Surrogate-model predictions

Pm-3m LuMg(111) on P63/mmc InSe(0001) by estimated r2SCAN+rVV10 (remark: this method failed a lab check: work of separation) => interface separation energy 2.24 J/m2
antifluorite Rh2P(100)/cubic Ir(111) by estimated r2SCAN+rVV10 => interface separation energy 4.91 J/m2
rock-salt NiO(100)/orthorhombic SrHfO3(010) by estimated r2SCAN+rVV10 => interface separation energy 2.31 J/m2
rhombohedral NaLuS2(10-14)/orthorhombic Sb2Se3(100) by estimated r2SCAN+rVV10 => interface separation energy 0.34 J/m2
hexagonal Nb3S4(10-10)/rhombohedral CuInO2(11-20) by estimated r2SCAN+rVV10 (remark: this method failed a lab check: work of separation) => interface separation energy 1.59 J/m2
hexagonal Hf(0001)/hexagonal YCu5(0001) by estimated r2SCAN+rVV10 => interface separation energy 3.65 J/m2
cubic TiW(110) [bcc (110)]/hexagonal Ho(0001) by estimated r2SCAN+rVV10 => interface separation energy 3.31 J/m2
Immm RbO(001) on P42/ncm AuBr(001) by estimated r2SCAN+rVV10 => interface separation energy 0.36 J/m2
I4/m Ti5Se4(110) on I4/mmm Sr3Ti2O7(001) by estimated r2SCAN+rVV10 (remark: this method failed a lab check: work of separation) => interface separation energy 0.83 J/m2
P6/mmm TiB2(0001) on P6322 BaAl2O4(10-10) by estimated r2SCAN+rVV10 (remark: this method failed a lab check: work of separation) => interface separation energy 2.52 J/m2
C2/m Ni3Sn4(100) on P42/mcm AgTaF6(001) by estimated r2SCAN+rVV10 (remark: this method failed a lab check: work of separation) => interface separation energy 1.25 J/m2
Pbcn FeAl3Si2(001) on Fm-3m NbN(100) by estimated r2SCAN+rVV10 => interface separation energy 2.47 J/m2
orthorhombic CaAg(001)/orthorhombic K2PtS2(011) by estimated r2SCAN+rVV10 (remark: this method failed a lab check: work of separation) => interface separation energy 0.63 J/m2
cementite-type Cr3C(010)/orthorhombic TcP3(100) by estimated r2SCAN+rVV10 (remark: this method failed a lab check: work of separation) => interface separation energy 4.56 J/m2
cubic Pd3Sn(111)/α-BiNbO4(010) by estimated r2SCAN+rVV10 (remark: this method failed a lab check: work of separation) => interface separation energy 0.78 J/m2
WC-type ZrTe(10-10)/B20 PdGa(100) by estimated r2SCAN+rVV10 => interface separation energy 0.89 J/m2